Estimated by a model fitted to DFT

wurtzite GaN (P6₃mc), Naᵢ-Ge_Ga associate / ML-predicted HSE06 / pairing energy (Ge_Ga[+] + Naᵢ[+] + 2 e⁻ → (Ge_Ga–Naᵢ)[0], positive if bound): -0.36 eV
ordered zinc-blende Si₀.₅Ge₀.₅ (F4̄3m), P diffusing interstitially, net charge 0 / ML-estimated HSE06 / migration barrier: 0.81 eV
4H-SiC (P6₃mc), V_Si-mediated Ta_Si diffusion, singly negative / estimated r2SCAN / migration barrier: 4.16 eV
Ge-I, Mg_Ge-In_Ge associate / estimated HSE06 (remark: shallow levels aren't counted) / trap level Et − Ev (−/2−): 0.34 eV
molybdenite (MoS₂) (P6₃/mmc), Zr_Mo-Al_Mo associate / ML-HSE06 (remark: shallow levels aren't counted) / trap level Et − Ev (2−/3−): 0.58 eV
anatase TiO₂, Beᵢ-Sr_Ti associate / surrogate HSE06 / pairing energy (neutral pair from neutral constituents, positive if bound): 5.02 eV
hexagonal La₂O₃, Crᵢ-C_O associate / ML-estimated HSE06 / pairing energy (C_O[4+] + Crᵢ[+] → (C_O–Crᵢ)[5+], positive if bound): 0.24 eV
HfZrO4 (Pc), Be on Hf's site next to Na on Zr's site, an ordered alloy / ML-HSE06 (remark: shallow levels aren't counted) / trap level Et − Ev (2−/3−): 1.77 eV
zinc-blende InP (F-43m), As on In's site next to W on In's site / ML-estimated HSE06 / pairing energy (As_In[0] + W_In[+] → (As_In–W_In)[+], positive if bound): 0.41 eV
bixbyite In2O3 (Ia-3), vacancy of In next to a vacancy of In / estimated HSE06 / pairing energy (V_In[3−] + V_In[0] → (V_In–V_In)[3−], positive if bound): 1.02 eV
wurtzite ZnO (P63mc), La on Zn's site next to Zr on Zn's site / ML-HSE06 / pairing energy (La_Zn[+] + Zr_Zn[2+] + e⁻ → (La_Zn–Zr_Zn)[2+], positive if bound): -0.53 eV
wurtzite AlN (P6₃mc), Te_N-Li_Al associate / estimated HSE06 / pairing energy (Li_Al[0] + Te_N[2+] → (Li_Al–Te_N)[2+], positive if bound): 4.21 eV
ferroelectric orthorhombic HfO₂, Nb_Hf-Al_Hf associate / ML-HSE06 (remark: shallow levels aren't counted) / trap level Et − Ev (0/−): 4.12 eV
monoclinic ZrO₂ (P2₁/c), Si diffusing interstitially, doubly positive / ML-estimated HSE06 / migration barrier: 2.67 eV
zinc-blende GaP (F4̄3m), vanadium diffusing interstitially, singly positive / ML-r2SCAN / migration barrier: 0.99 eV
β-Si₃N₄ (P6₃/m), Y diffusing interstitially, triply positive / ML-estimated r2SCAN / migration barrier: 0.34 eV
cubic diamond (C), Oᵢ-Ge_C associate / surrogate HSE06 (remark: shallow levels aren't counted) / trap level Et − Ev (+/0): 0.24 eV
alpha-quartz GeO2 (P3121), interstitial Cu next to interstitial Ni / ML-predicted HSE06 / pairing energy (Fermi level at the host's own trapped hole's level, positive if bound): -2.34 eV
zinc-blende GaAs (F4̄3m), Zr_Ga-Zn_Ga associate / ML-HSE06 / pairing energy (Fermi level at the conduction band minimum, positive if bound): 0.32 eV
wurtzite BeO (P6₃mc), Hᵢ-Re_Be associate / ML-HSE06 / pairing energy (Re_Be[−] + Hᵢ[−] → (Re_Be–Hᵢ)[2−], positive if bound): 0.75 eV
diamond-cubic Si (Fd3̄m), Zr diffusing interstitially, singly positive / ML-estimated r2SCAN / migration barrier: 2.36 eV
rhombohedral YOF (R3̄m), Si diffusing interstitially, net charge +4 / surrogate r2SCAN / migration barrier: 2.17 eV
cubic ZnS, Sn_Zn-C_S associate / surrogate HSE06 (remark: shallow levels aren't counted) / trap depth Ec − Et (2+/+): 3.24 eV
Si₂N₂O (Cmc2₁), Cuᵢ-Ca_Si associate / estimated HSE06 (remark: shallow levels aren't counted) / trap level Et − Ev (+/0): 1.34 eV